Formula	Method	Remark	Result
amorphous Ge<sub>36</sub>Si<sub>12</sub>Se<sub>52</sub> (at.%)	ML-r2SCAN+D3	a learned potential made the glass	estimated electronic band gap ignoring tail states 1.6 eV
amorphous Si93Ta7 oxynitride with 5% N	ML-hybrid DFT (HSE06)	a learned potential made the glass	estimated band gap including tail states 4.7 eV
amorphous As24Ge35S21Se20	ML-hybrid DFT (HSE06)	a learned potential made the glass	estimated electronic band gap ignoring tail states 1.9 eV
amorphous Ga<sub>16</sub>Ge<sub>4</sub>Si<sub>12</sub>Se<sub>68</sub> (at.%)	ML-r2SCAN+D3	a learned potential made the glass	estimated electronic band gap ignoring tail states 1.7 eV
amorphous Al<sub>0.57</sub>Si<sub>0.38</sub>Sr<sub>0.05</sub>O<sub>1.013</sub>N<sub>0.434</sub>	ML-hybrid DFT (HSE06)	a learned potential made the glass	estimated band gap including tail states 4.3 eV
amorphous La<sub>0.53</sub>Si<sub>0.47</sub>O<sub>1.116</sub>N<sub>0.413</sub>	ML-hybrid DFT (HSE06)	a learned potential made the glass	estimated band gap including tail states 4.2 eV
amorphous (SiO<sub>2</sub>)<sub>0.601</sub>(Y<sub>2</sub>O<sub>3</sub>)<sub>0.231</sub>(Ta<sub>2</sub>O<sub>5</sub>)<sub>0.168</sub>	ML-hybrid DFT (HSE06)	a learned potential made the glass	estimated band gap including tail states 5.2 eV
amorphous (SiO<sub>2</sub>)<sub>0.837</sub>(Al<sub>2</sub>O<sub>3</sub>)<sub>0.128</sub>(Y<sub>2</sub>O<sub>3</sub>)<sub>0.035</sub>	ML-hybrid DFT (HSE06)	a learned potential made the glass	estimated band gap including tail states 5.9 eV
amorphous Ga<sub>5</sub>Si<sub>4</sub>Sb<sub>30</sub>Se<sub>61</sub> (at.%)	ML-hybrid DFT (HSE06)	a learned potential made the glass	estimated electronic band gap ignoring tail states 2.0 eV
amorphous Ga21As10Se45Sb24	ML-hybrid DFT (HSE06)	a learned potential made the glass	estimated electronic band gap ignoring tail states 1.9 eV
amorphous Ga<sub>52</sub>Sb<sub>48</sub> (at.%)	ML-hybrid DFT (HSE06)	a learned potential made the glass	estimated electronic band gap ignoring tail states 1.5 eV
amorphous Ge<sub>38</sub>Sb<sub>7</sub>Te<sub>29</sub>Se<sub>26</sub> (at.%)	ML-r2SCAN+D3	a learned potential made the glass	estimated electronic band gap ignoring tail states 1.2 eV
amorphous AlMgSiO$_x$ (Al:Mg:Si = 56:31:13)	ML-DFT (r2SCAN)	a learned potential made the glass	estimated band gap including tail states 4.0 eV
amorphous Ga<sub>57</sub>Si<sub>8</sub>As<sub>35</sub> (at.%)	ML-r2SCAN+D3	a learned potential made the glass	estimated electronic band gap ignoring tail states 1.7 eV
amorphous Si<sub>9</sub>Sb<sub>17</sub>Se<sub>66</sub>S<sub>8</sub> (at.%)	ML-r2SCAN+D3	a learned potential made the glass	estimated electronic band gap ignoring tail states 1.4 eV
amorphous (SiO<sub>2</sub>)<sub>0.824</sub>(Y<sub>2</sub>O<sub>3</sub>)<sub>0.176</sub>	ML-hybrid DFT (HSE06)	a learned potential made the glass	estimated band gap including tail states 5.8 eV
amorphous (Y<sub>2</sub>O<sub>3</sub>)<sub>0.265</sub>(SiO<sub>2</sub>)<sub>0.529</sub>(Al<sub>2</sub>O<sub>3</sub>)<sub>0.206</sub>	ML-hybrid DFT (HSE06)	a learned potential made the glass	estimated band gap including tail states 5.6 eV
amorphous Sb13Si5Te39S43	ML-r2SCAN+D3	a learned potential made the glass	estimated electronic band gap ignoring tail states 1.2 eV
amorphous La<sub>0.52</sub>Ge<sub>0.48</sub>O<sub>0.87</sub>N<sub>0.58</sub>	ML-DFT (r2SCAN)	a learned potential made the glass	estimated band gap including tail states 2.8 eV
amorphous Al70Sr30 oxide	ML-hybrid DFT (HSE06)	a learned potential made the glass	estimated band gap including tail states 4.9 eV
amorphous (SrO)<sub>0.409</sub>(SiO<sub>2</sub>)<sub>0.409</sub>(Ta<sub>2</sub>O<sub>5</sub>)<sub>0.075</sub>(TiO<sub>2</sub>)<sub>0.108</sub>	ML-hybrid DFT (HSE06)	a learned potential made the glass	estimated band gap including tail states 4.8 eV
amorphous Ge<sub>16</sub>Te<sub>63</sub>S<sub>21</sub> (at.%)	ML-hybrid DFT (HSE06)	a learned potential made the glass	estimated electronic band gap ignoring tail states 1.5 eV
amorphous Si<sub>0.41</sub>La<sub>0.27</sub>Sc<sub>0.23</sub>Ti<sub>0.09</sub>O<sub>1.167</sub>N<sub>0.389</sub>	ML-DFT (r2SCAN)	a learned potential made the glass	estimated band gap including tail states 2.7 eV
amorphous silicon titanium aluminum oxide (Ti/(Si+Ti+Al) = 0.1, Al/(Si+Ti+Al) = 0.07)	ML-DFT (r2SCAN)	a learned potential made the glass	estimated band gap including tail states 3.6 eV